Predictions of a model fitted to DFT for materials that may not exist (not simulated directly)

[ML-r2SCAN with HSE06's shift] amorphous indium-antimony-tellurium-selenium (15 at.% In, 10 at.% Sb, 11 at.% Te and 64 at.% Se) (remark: a learned potential made the glass; this method failed a lab check): estimated Tauc optical gap = 1.1 eV
[ML-r2SCAN with HSE06's shift] a-Ca₂₁.₁P₁₁.₁B₇.₆O₆₀.₂ (remark: a learned potential made the glass; this method failed a lab check): estimated Tauc optical gap = 6.6 eV
[ML-r2SCAN with HSE06's shift] amorphous arsenic-tellurium-selenium (41 at.% As, 28 at.% Te and 31 at.% Se) (remark: a learned potential made the glass; this method failed a lab check): estimated Tauc optical gap = 1.0 eV
[ML-r2SCAN with HSE06's shift] amorphous Ga54Y36Mg10 oxide (remark: a learned potential made the glass; this method failed a lab check): estimated Tauc optical gap = 4.2 eV
[ML-r2SCAN with HSE06's shift] a-Al₃₂.₆Zr₈.₇Si₄.₆O₁₁.₄N₄₂.₇ (remark: a learned potential made the glass; this method failed a lab check): estimated Tauc optical gap = 3.6 eV
[ML-r2SCAN with HSE06's shift] a-Te₁₇.₃Zr₁₆O₆₆.₇ (remark: a learned potential made the glass; this method failed a lab check): estimated Tauc optical gap = 3.9 eV
[ML-r2SCAN with HSE06's shift] amorphous Pb70Y30 oxide (remark: a learned potential made the glass; this method failed a lab check): estimated Tauc optical gap = 2.6 eV
[ML-r2SCAN with HSE06's shift] amorphous Al84La8Ti8 oxide (remark: a learned potential made the glass; this method failed a lab check): estimated Tauc optical gap = 4.5 eV
[ML-r2SCAN with HSE06's shift] amorphous Si39In9Se52 (remark: a learned potential made the glass; this method failed a lab check): estimated Tauc optical gap = 1.7 eV
[ML-r2SCAN with HSE06's shift] amorphous Ga6S94 (remark: a learned potential made the glass; this method failed a lab check): estimated Tauc optical gap = 2.3 eV
[ML-r2SCAN with HSE06's shift] amorphous arsenic-tellurium-selenium (14 at.% As, 52 at.% Te and 34 at.% Se) (remark: a learned potential made the glass; this method failed a lab check): estimated Tauc optical gap = 0.7 eV
[ML-r2SCAN with HSE06's shift] amorphous Ta74Ni15W6Bi5 oxide (remark: a learned potential made the glass; this method failed a lab check): estimated Tauc optical gap = 4.4 eV